Predictions of a model fitted to DFT (not first-principles results).

formula & symmetry & system & functional & result \\
\hline
W4Mo6Se9S6O5 & P21 & temperature: 300 & ML-r²SCAN+rVV10 & mean lattice thermal conductivity with one isotope of each element at 300 K by the Boltzmann equation in r2SCAN 35 W/(m K) \\
PaLiNa2S4 & P2/m & 300 K & ML-r²SCAN & isotopically pure lattice thermal conductivity 1.98 W/(m K) \\
CrYZnS4 & Imma & 300 K & ML-r²SCAN & isotopically pure lattice thermal conductivity 8.0 W/(m K) \\
ordered Mg0.5Zn0.5Se & I-42d & 300 K & ML-r²SCAN & isotopically pure lattice thermal conductivity 13.7 W/(m K) \\
LaYB2O6 & Pmn21 & temperature: 300 & ML-r²SCAN & mean lattice thermal conductivity with one isotope of each element at 300 K by the Boltzmann equation in r2SCAN 2.28 W/(m K) \\
GaScZnO4 & P21/m & temperature: 300 & ML-r²SCAN & mean lattice thermal conductivity with one isotope of each element at 300 K by the Boltzmann equation in r2SCAN 9.1 W/(m K) \\
Cd2Nb2Mg4BaO12 & C2/c & - & ML-r²SCAN & mean lattice thermal conductivity with one isotope of each element at 300 K by the Boltzmann equation in r2SCAN 2.63 W/(m K) \\
AgSi3P2 & P1 & at 300 K & ML-r²SCAN & isotopically pure lattice thermal conductivity 3.5 W/(m K) \\
CaCsPS4 & P21/m & - & ML-r²SCAN+rVV10 & mean lattice thermal conductivity with one isotope of each element at 300 K by the Boltzmann equation in r2SCAN 0.79 W/(m K) \\
Mg2ZnAs2 & Pban & at 300 K & ML-r²SCAN & isotopically pure lattice thermal conductivity 1.57 W/(m K) \\
CsCdP & Cmcm & at 300 K & ML-r²SCAN+rVV10 & isotopically pure lattice thermal conductivity 1.32 W/(m K) \\
La2O2S & P-3m1 & temperature: 300 & ML-r²SCAN & mean lattice thermal conductivity with one isotope of each element at 300 K by the Boltzmann equation in r2SCAN 10.9 W/(m K) \\
BaWO4 & P21/c & - & ML-r²SCAN & mean lattice thermal conductivity with one isotope of each element at 300 K by the Boltzmann equation in r2SCAN 1.21 W/(m K) \\
NiZn4O5 & C2/m & 300 K & ML-r²SCAN+U & isotopically pure lattice thermal conductivity 10.8 W/(m K) \\
Sr2ZnAsP & P-3m1 & at 300 K & ML-r²SCAN & isotopically pure lattice thermal conductivity 2.92 W/(m K) \\
Ga2MnSe3S & P1 & 300 K & ML-r²SCAN+rVV10 & isotopically pure lattice thermal conductivity 7.4 W/(m K) \\